ML-PBEsol+U gives Sm2FeIrO6 in #81 (remark: without LO-TO splitting) a highest-frequency Γ mode without LO–TO splitting of 657 cm^-1.
ML-r2SCAN meta-GGA gives ZrCo2 in #227 (remark: without LO-TO splitting) a highest-frequency Γ mode without LO–TO splitting of 322 cm^-1.
ML-r2SCAN meta-GGA predicts that CrTaF6 in Ama2 (remark: without LO-TO splitting) has a highest-frequency Γ mode without LO–TO splitting of 658 cm^-1.
ML-r2SCAN meta-GGA predicts that Ac2AuAs2O in #12 (remark: without LO-TO splitting) has a highest-frequency Γ mode without LO–TO splitting of 338 cm^-1.
ML-r2SCAN meta-GGA predicts that Pt6Bi2As in #12 (remark: without LO-TO splitting) has a highest-frequency Γ mode without LO–TO splitting of 230 cm^-1.
ML-r2SCAN meta-GGA gives YMgAlGeO6 in #14 (remark: without LO-TO splitting) a highest-frequency Γ mode without LO–TO splitting of 837 cm^-1.
ML-r2SCAN+U predicts that Gd3BeO6 in #2 (remark: without LO-TO splitting) has a highest-frequency Γ mode without LO–TO splitting of 819 cm^-1.
ML-r2SCAN+U predicts that Ruddlesden–Popper K2NiF4 (remark: without LO-TO splitting) has a highest-frequency Γ mode without LO–TO splitting of 444 cm^-1.
ML-r2SCAN+rVV10 predicts that GaFeO3 in Pna21 (remark: without LO-TO splitting) has a highest-frequency Γ mode without LO–TO splitting of 754 cm^-1.
ML-r2SCAN meta-GGA predicts that BaF in #70 (remark: without LO-TO splitting) has a highest-frequency Γ mode without LO–TO splitting of 247 cm^-1.
ML-r2SCAN meta-GGA predicts that LuAsO4 in #14 (remark: without LO-TO splitting) has a highest-frequency Γ mode without LO–TO splitting of 917 cm^-1.
ML-r2SCANh predicts that BaLaSiO3N in #62 (remark: without LO-TO splitting) has a highest-frequency Γ mode without LO–TO splitting of 977 cm^-1.
ML-r2SCAN+rVV10 predicts that AgC3N2H6S in #2 (remark: without LO-TO splitting) has a highest-frequency Γ mode without LO–TO splitting of 3466 cm^-1.
ML-r2SCAN meta-GGA predicts that orthorhombic perovskite CdHfO3 (remark: without LO-TO splitting) has a highest-frequency Γ mode without LO–TO splitting of 767 cm^-1.
ML-r2SCAN+rVV10 gives Cs2MnSiTe4 in #70 (remark: without LO-TO splitting) a highest-frequency Γ mode without LO–TO splitting of 370 cm^-1.
ML-r2SCAN+rVV10 gives ordered SrSb0.125As0.875 in #216 (remark: without LO-TO splitting) a highest-frequency Γ mode without LO–TO splitting of 182 cm^-1.